Surrogate-model predictions

Q: What does ML-HSE06 give for N at an O site next to a Sn atom occupying a Hf site in ferroelectric orthorhombic HfO2 (remark: shallow levels aren't counted)?
A: The transition level for -1/-3 relative to the VBM is 5.02 eV.

Q: What does ML-estimated HSE06 give for Ti substituting for Al and a single Fe atom replacing Al on neighbouring sites in α-Al2O3 (remark: shallow levels aren't counted)?
A: The -1/-2 level relative to the VBM is 6.75 eV.

Q: What does estimated HSE06 give for a complex of the N monovacancy and Te substituting for N at nearest-neighbour separation in wurtzite GaN (P63mc) (remark: shallow levels aren't counted)?
A: The transition level above valence band (+2/+1) is 2.33 eV.

Q: What does surrogate HSE06 give for a complex of the Cu interstitial and the vanadium interstitial in silicon (remark: shallow levels aren't counted)?
A: The (+/2+) thermodynamic transition level above the valence band edge is 0.48 eV.

Task: estimate the ML-HSE06 result for a single Be interstitial and Ga at a site normally held by Zn on neighbouring sites in crystalline InGaZnO4, with Ga and Zn ordered in rows (remark: shallow levels aren't counted).
Answer: E(+3/+1) − E_VBM 2.79 eV

Q: What does estimated HSE06 give for the F_O substitutional defect directly beside the S_O substitutional defect in alpha-quartz SiO2 (P3221) (remark: shallow levels aren't counted)?
A: The ε(+2/+1) − E_V is 0.49 eV.

Task: estimate the estimated HSE06 result for a P atom occupying an O site beside Hf at a La site in hexagonal La2O3 (P-3m1) (remark: shallow levels aren't counted).
Answer: +8/+6 level relative to the VBM 1.34 eV

Task: estimate the ML-estimated HSE06 result for a C_Zn substitution paired with a V_Zn vacancy in wurtzite ZnO (P63mc) (remark: shallow levels aren't counted).
Answer: thermodynamic charge transition level (+2/+1) from the valence band 0.09 eV